{"formula": "GaNOZn", "sg": "Pmc21", "xc": "ML-DFT-r2SCAN", "hole mass [m_e]": 1.15}
{"formula": "CdClH6IN2", "sg": "C2/m", "xc": "ML-r2SCAN+rVV10", "hole mass [m_e]": 1.74}
{"formula": "Al6Ca3O22Si4V2", "sg": "P21/m", "xc": "ML-DFT-r2SCAN", "hole mass [m_e]": 26.7}
{"formula": "KNbSe2", "sg": "P63/mmc", "xc": "ML-DFT-r2SCAN", "hole mass [m_e]": 0.69}
{"formula": "Rb2AgBr3Cl", "sg": "Amm2", "xc": "ML-r2SCAN+rVV10", "hole mass [m_e]": 2.12}
{"formula": "BeNb2S4", "sg": "P-62m", "xc": "ML-DFT-r2SCAN", "hole mass [m_e]": 0.59}
{"formula": "GeKO5Ta", "sg": "C2/c", "xc": "ML-DFT-r2SCAN", "hole mass [m_e]": 3.7}
{"formula": "CuGaHfSe3", "sg": "Cmcm", "xc": "ML-DFT-r2SCAN", "hole mass [m_e]": 0.52}